Learned estimates of DFT results for materials that may not exist:

Within ML-DFT (r2SCAN), Al$_{6}$Cu$_{6}$Y in Immm, No. 71 is found to have a bulk modulus B of 124 GPa.